copper germanium telluride (Cu2GeTe3) [P31m] | ML-r2SCAN | imaginary dielectric function ε_2 (interband only) at 3 eV: 10.8
YTi11Si [C2/m] | ML-r2SCAN | imaginary dielectric function ε_2 (interband only) at 3 eV: 16.1
MgPdAlAu [F-43m] | ML-r2SCAN | imaginary dielectric function ε_2 (interband only) at 3 eV: 12.1
La2ScRh3Ge4 [P-4m2] | ML-r2SCAN | imaginary dielectric function ε_2 (interband only) at 3 eV: 10.5
La2Bi [P4/nmm] | ML-r2SCAN+rVV10 | imaginary dielectric function ε_2 (interband only) at 3 eV: 11.5
VAl4Ga [F-43m] | ML-r2SCAN | imaginary dielectric function ε_2 (interband only) at 3 eV: 26.4
BaMnGa3 [I-4m2] | ML-r2SCAN | imaginary dielectric function ε_2 (interband only) at 3 eV: 14.7
Nb5VRu2 [I4/mmm] | ML-r2SCAN | imaginary dielectric function ε_2 (interband only) at 3 eV: 20.9
PdHf4S8 [P-3] | ML-r2SCAN | imaginary dielectric function ε_2 (interband only) at 3 eV: 6.35
Mg2PtSn [P63/mmc] | ML-r2SCAN | imaginary dielectric function ε_2 (interband only) at 3 eV: 13.4
ZrTa3CoNi10 [P4/mmm] | ML-r2SCAN | imaginary dielectric function ε_2 (interband only) at 3 eV: 24.6
TiCoIrGa [F-43m] | ML-r2SCAN | imaginary dielectric function ε_2 (interband only) at 3 eV: 25.1
ordered CaTiGe0.5Si0.5 [P-6m2] | ML-r2SCAN | imaginary dielectric function ε_2 (interband only) at 3 eV: 11.1
SrLaMg2Ag8 [Imm2] | ML-r2SCAN | imaginary dielectric function ε_2 (interband only) at 3 eV: 4.76
Mg2Au8Ge [Immm] | ML-r2SCAN | imaginary dielectric function ε_2 (interband only) at 3 eV: 8.0
Ba6AgZn5 [Cmmm] | ML-r2SCAN | imaginary dielectric function ε_2 (interband only) at 3 eV: 4.70
S6AuBi5 [Cmmm] | ML-r2SCAN+rVV10 | imaginary dielectric function ε_2 (interband only) at 3 eV: 19.8
YNi10Zn2 [Fmmm] | ML-r2SCAN | imaginary dielectric function ε_2 (interband only) at 3 eV: 12.5
PrYCu3Si6Pt7 [P-3m1] | ML-r2SCAN | imaginary dielectric function ε_2 (interband only) at 3 eV: 10.5
LaPdAuGa2 [P4/nmm] | ML-r2SCAN | imaginary dielectric function ε_2 (interband only) at 3 eV: 7.01
BaPt4Ir8 [I4/mmm] | ML-r2SCAN | imaginary dielectric function ε_2 (interband only) at 3 eV: 16.2
CaSc5Rh6 [Immm] | ML-r2SCAN | imaginary dielectric function ε_2 (interband only) at 3 eV: 7.21
Ca2PdZn2P3 [P63/mmc] | ML-r2SCAN | imaginary dielectric function ε_2 (interband only) at 3 eV: 10.3
MoCrZnAl [Pmmm] | ML-r2SCAN | imaginary dielectric function ε_2 (interband only) at 3 eV: 18.8
Cr4NiSb6Ru [P-6c2] | ML-r2SCAN | imaginary dielectric function ε_2 (interband only) at 3 eV: 15.6
ZrNi4Zn [F-43m] | ML-r2SCAN | imaginary dielectric function ε_2 (interband only) at 3 eV: 15.0
SrGa5 [Immm] | ML-r2SCAN | imaginary dielectric function ε_2 (interband only) at 3 eV: 15.6
Rh3Al2Se2 [R-3m] | ML-r2SCAN | imaginary dielectric function ε_2 (interband only) at 3 eV: 9.6
BaSr2Ni2Ru [P-3m1] | ML-r2SCAN | imaginary dielectric function ε_2 (interband only) at 3 eV: 8.4
Pb2Sb2Te3 [R-3m] | ML-r2SCAN | imaginary dielectric function ε_2 (interband only) at 3 eV: 17.8
Co5Ni2Rh [Pmmn] | ML-r2SCAN | imaginary dielectric function ε_2 (interband only) at 3 eV: 15.9
Ru3PtTi3Fe2 [P-62m] | ML-r2SCAN | imaginary dielectric function ε_2 (interband only) at 3 eV: 28.5